Q: What does ML-r2SCAN+rVV10 give for perovskite Ti3AlC(100)/cubic barium oxide (100)?
A: The smallest cross-interface atomic separation is 1.91 Å.

Q: What does ML-r2SCAN+rVV10 give for cubic zinc gallate (110)/trigonal silica(01-11)?
A: The interfacial dipole shift is -1.54 eV.

Q: What does ML-r2SCAN meta-GGA give for Pd2AuGe (P21/m)?
A: The spin-orbit-corrected cohesive energy E_coh is 4.19 eV atom⁻¹.

Q: What does ML-r2SCAN meta-GGA give for IrMnSiTi (F-43m)?
A: The phonon band centre is 251 1/cm.

Q: What does ML-r2SCAN+rVV10 with HSE06 band edges give for the point defect Cd_Se in Cd3Cl2Se2 (I213) (in the growth limit that most favours this defect) (remark: further charges may be stable)?
A: The ΔEf(q = 0) with the Fermi energy at the VBM is 2.06 eV.

Task: estimate the ML-r2SCAN shifted to the HSE06 gap result for LaO6RuSr2 (Cm).
Answer: energy at which direct absorption first reaches 10 per micrometre 3.11 eV

Q: What does ML-r2SCAN meta-GGA give for In5PSn4Te4Ti2 (P-3m1)?
A: The absorptive part of the interband relative permittivity at 5 eV is 6.45.

Q: What does ML-r2SCAN meta-GGA give for AsBeGeP (I212121) (at T = 300 K)?
A: The lattice component of thermal conductivity (κl) is 49 W/(m K).